Source of all values: a machine-learned model estimating the named method's output, not calculations or measurements. Some random noise has been added.

According to ML-predicted r2SCAN, the relaxed work of separation (impurity left on the energetically preferred surface) for Ni(111) bonded to Si3N4(0001) (β-silicon nitride structure) with Cl at a dose of 6.0e14 cm^-2 in between (remark: not checked against measurements) equals about 0.1 J/m2.
The ML-predicted r2SCAN value of the relaxed interfacial work of separation for the Au(111)/NbN(001) (rock salt structure) boundary decorated with an amount of H equivalent to 0.62 ML (remark: not checked against measurements) is 0.56 J/m².
What does ML-predicted r2SCAN give for the relaxed film-substrate work of separation of the Sn(100)/OsB2(210) (ruthenium diboride structure) junction incorporating S at a dose of 1.2e15 cm^-2 (remark: not checked against measurements)? about 0.23 J/m2.
Density functional theory with ML-predicted r2SCAN+rVV10 puts the film-substrate work of separation (including relaxation, with the impurity remaining on the surface where it is more stable) for the Al3Sc(111)/TaN(001) (rock salt structure) junction incorporating 1.2e15 N atoms per square centimetre (remark: this method has passed no lab check, and failed one on pairs that react) at about 2.2 J/m2.
Result for the Mo(110)/A-type sesquioxide-type La2O3(0001) stack with 1.0e15 atoms/cm² of N between the layers (remark: this method failed a lab check: a work of adhesion's change between two substrates), ML-predicted r2SCAN+rVV10 level, interfacial work of separation: 1.7 J/m².
The table lists the ML-predicted r2SCAN relaxed separation work (lower of the values for leaving the impurity on the film or on the substrate) for Ir(111) on O-ended delafossite-type PtCoO2(0001) with B at an areal density of 2.1 nm^-2 where the two meet (remark: not checked against measurements) as 2.0 J/m2.
The entry for the Pd(111)/ZrO2(111) (baddeleyite structure) boundary decorated with B at 1/3 monolayer coverage (remark: this method failed a lab check: a work of adhesion's change between two substrates) records the ML-predicted r2SCAN+rVV10 relaxed separation work (lower of the values for leaving the impurity on the film or on the substrate) as 1.62 J/m2.
In this work, the relaxed separation work for C-ended ζ-Fe2N-type W2C(110) coated with Ru(0001), with a sheet density of 7.5e14 Ti atoms per cm² at the boundary (remark: this method has passed no lab check, and failed one on pairs that react) at the ML-predicted r2SCAN+rVV10 level is 4.58 J/m².
What does ML-predicted r2SCAN give for the work of adhesion (energy per area to part the interface into relaxed surfaces, leaving the impurity where the energy is lower) of Sr(001) deposited over an amount of O equivalent to 0.83 ML on TiC(001) (rock salt structure) (remark: not checked against measurements)? about 0.3 J/m².
For a film of Au(111) on Nb-ended NbB2(0001) (aluminium diboride structure) with an amount of C equivalent to 0.85 ML at the interface (remark: not checked against measurements), the film-substrate work of separation (including relaxation, with the impurity remaining on the surface where it is more stable) at the ML-predicted r2SCAN level of theory is 1.39 J/m².
For an overlayer of Ga(010) on WSi-ended W5Si3-type W5Si3(110) with 1.14 ML of Ti at the buried interface (remark: not checked against measurements), ML-predicted r2SCAN gives the impurity-modified work of separation as 3.5 J/m2.
Turning to the TiN(001)/V2C(110) (ζ-Fe2N structure) stack with C impurities at 1.1e15 cm⁻² between the layers (remark: not checked against measurements), the ML-predicted r2SCAN relaxed separation work (lower of the values for leaving the impurity on the film or on the substrate) amounts to 0.91 J/m2.
The ML-predicted r2SCAN data give the relaxed separation work for Al(111) in contact with Nb-ended NbB2(0001) (aluminium diboride structure) across an interface containing 0.67 ML of O (remark: not checked against measurements) as 1.7 J/m2.
If ML-predicted r2SCAN is used for the TiN(001)/rock salt-type TaN(001) interface after the addition of 9.1 atoms/nm² of Cl (remark: not checked against measurements), the resulting relaxed work of separation is 0.6 J/m2.
In this work, the interfacial work of separation (both surfaces relaxed, impurity retained by the one that binds it more strongly) for Cr(110) on NbN(110) (rock salt structure) with 3.1 atoms/nm² of Cr where the two meet (remark: this method has passed no lab check, and failed one on pairs that react) at the ML-predicted r2SCAN+rVV10 level is 4.16 J/m2.
ML-predicted r2SCAN | Ru(0001) on B-type pentoxide-type Nb2O5(111) with 1.4e15 atoms/cm² of O where the two meet (remark: not checked against measurements) | relaxed work of separation (impurity left on the energetically preferred surface) | 0.1 J/m²
